Surrogate-model predictions

AlN, I incorporated on the N sublattice adjacent to C incorporated on the Al sublattice
functional: ML-predicted hybrid DFT (HSE06)
remark: shallow levels aren't counted
(+3/+2) CTL above the VBM: 2.51 eV

4H-SiC, Na incorporated on the C sublattice adjacent to Be incorporated on the Si sublattice
functional: ML-hybrid DFT (HSE06)
E_b ((Be(Si)-Na(C))⁻² from Be(Si)⁻² + Na(C)⁰, isolated defects minus complex): 1.7 eV

Ge, interstitial Cu adjacent to Mg at a substitutional site
functional: ML-estimated hybrid DFT (HSE06)
E_b (E_F at midgap, isolated defects minus complex): 0.77 eV

β-Ga2O3, interstitial Ga adjacent to Mg incorporated on the Ga sublattice
functional: estimated hybrid DFT (HSE06)
E_b ((Mg(Ga)-Ga(i))⁺² from Mg(Ga)⁻¹ + Ga(i)⁺³, isolated defects minus complex): 2 eV

monoclinic ZrO2 (space group P2_1/c), Zn incorporated on the Zr sublattice adjacent to Ga incorporated on the Zr sublattice
functional: ML-estimated hybrid DFT (HSE06)
remark: shallow levels aren't counted
(+1/0) CTL below the CBM: 4.68 eV

HfO2 (space group Pca2_1), interstitial Cu adjacent to Ti incorporated on the Hf sublattice
functional: ML-estimated hybrid DFT (HSE06)
remark: shallow levels aren't counted
(+2/+1) CTL above the VBM: 2.31 eV

GaAs, Br incorporated on the As sublattice adjacent to Be incorporated on the Ga sublattice
functional: surrogate hybrid DFT (HSE06)
E_b ((Be(Ga)-Br(As))⁻¹ from Be(Ga)⁻¹ + Br(As)⁰, isolated defects minus complex): 0.44 eV

ZnO, Li incorporated on the Zn sublattice adjacent to Ca incorporated on the Zn sublattice
functional: estimated hybrid DFT (HSE06)
E_b ((Ca(Zn)-Li(Zn))⁻¹ from Ca(Zn)⁰ + Li(Zn)⁻¹, isolated defects minus complex): 0.02 eV

rutile SnO2, Mg incorporated on the Sn sublattice adjacent to Be incorporated on the Sn sublattice
functional: ML-estimated hybrid DFT (HSE06)
E_b ((Be(Sn)-Mg(Sn))⁺¹ from Be(Sn)⁺¹ + Mg(Sn)⁰, isolated defects minus complex): 1.44 eV

GaN, interstitial Ni adjacent to B incorporated on the Ga sublattice
functional: ML-estimated hybrid DFT (HSE06)
E_b (neutral defects, isolated defects minus complex): 0.75 eV

GaSb, interstitial Cl adjacent to Fe incorporated on the Ga sublattice
functional: ML-predicted hybrid DFT (HSE06)
E_b (E_F at the CBM, isolated defects minus complex): 0.01 eV

cubic BAs (space group F-43m), O on As's site next to interstitial Cu
functional: surrogate hybrid DFT (HSE06)
remark: shallow levels aren't counted
(+1/0) CTL above the VBM: 0.43 eV